Machine-learning estimates, not calculations

ML-estimated r²SCAN+rVV10 gives Pb(001) on Li2CO3(001) (zabuyelite structure) (remark: this method failed a lab check: a work of adhesion's change between two substrates) an interfacial cleavage energy of 0.34 J m⁻².
ML-estimated r²SCAN+rVV10 gives a cubic LaPt2(111)/cubic Li2Se(111) junction (remark: this method failed a lab check: work of separation) a work of separation (WoS) of 1.08 J m⁻².
ML-estimated r²SCAN+rVV10 predicts that P63/mmc Cd(0001) on I-42d CuGaS2(101) (remark: this method failed a lab check: work of separation) has a work of separation (WoS) of 0.65 J m⁻².
ML-estimated r²SCAN+rVV10 predicts that a zinc-blende BeTe(100)/tetragonal ZnGa2Se4(100) junction has a work of separation (WoS) of 0.58 J m⁻².
ML-estimated r²SCAN+rVV10 predicts that a B2 HoRh(100)/orthorhombic AlGaN2(100) [wurtzite (11-20)] junction (remark: this method failed a lab check: work of separation) has a work of separation (WoS) of 2.78 J m⁻².
ML-estimated r²SCAN+rVV10 predicts that Cmcm ScGe2(010) on Pnma TiB(001) has a work of separation (WoS) of 3.49 J m⁻².
ML-estimated r²SCAN+rVV10 gives an orthorhombic NiSi(001)/orthorhombic CaAg(001) junction a work of separation (WoS) of 2.25 J m⁻².
ML-estimated r²SCAN+rVV10 gives a body-centered tetragonal In(101)/bcc Cr(111) junction a work of separation (WoS) of 2.58 J m⁻².